KNaMnO2 (C2/m) / ML-HSE06 / predicted E_gap 2.40 eV
CeScTi7AlO19 (C2) / ML-GW (G₀W₀@r²SCAN) / predicted E_gap 3.83 eV